Properties predicted by machine learning for possibly hypothetical materials

Crystal & Symmetry & Theory & K$_0$ [GPa] \\
\hline
CsTe$_3$Se & P$\bar{1}$, triclinic & ML-r²SCAN+rVV10 & 15.5 \\